Machine-learning estimates, not calculations

When C on Zr's site next to a vacancy of Zr in monoclinic ZrO2 (P21/c) is calculated with estimated HSE06 (remark: shallow levels aren't counted), the charge-state transition level (−6/−4) referenced to the VBM is 5.02 eV.

We ran ML-estimated HSE06 on Mg on Al's site next to Ta on Al's site in wurtzite AlN (P63mc) (remark: shallow levels aren't counted) and found that its charge-state transition level (−1/0) referenced to the VBM is 4.91 eV.

We ran ML-predicted HSE06 on Ba incorporated on the Hf sublattice next to interstitial O (Ba_{Hf}–O_{i}) in monoclinic HfO2 (P21/c) (remark: shallow levels aren't counted) and found that its charge-state transition level (−2/0) referenced to the VBM is 1.88 eV.

We ran estimated HSE06 on a Cl interstitial defect next to a Cr interstitial defect (Cl_{i}–Cr_{i}) in C (Fd-3m) (remark: shallow levels aren't counted) and found that its charge-state transition level (0/+1) referenced to the VBM is 3.68 eV.